Values estimated by a neural network for real and hypothetical materials (not calculations)

## CaMgAl2Ge2N6 (P2_1), (101)-oriented surface
ML-r²SCAN results
ionization potential: 4.54 eV